Surrogate-model predictions

Task: estimate the estimated r2SCAN+rVV10 result for Fm-3m ThN(111) on R-3 BaSnF6(11-20) (remark: this method failed a lab check: work of separation).
Answer: work of separation 3.77 J/m²

Q: What does estimated r2SCAN+rVV10 give for P-3m1 Ag2F(10-10) on Fm-3m Co2FeAl(100)?
A: The work of separation is 2.88 J/m².

Q: What does estimated r2SCAN+rVV10 give for ZrSi (001) (Cmcm) grown on Sc₃InN (110) (Pm-3m)?
A: The work of separation is 2.09 J/m².

Task: estimate the estimated r2SCAN+rVV10 result for P63/mmc Hf(0001) on R3m InSe(0001) (remark: this method failed a lab check: work of separation).
Answer: work of separation 1.79 J/m²